Learned estimates of DFT results for possibly hypothetical materials

- Si0.74Y0.19Hf0.07OxNy glass (N/(N+O) = 0.18): ML-r2SCAN+rVV10 (remark: a learned potential made the glass) modulus of elasticity in tension 101 GPa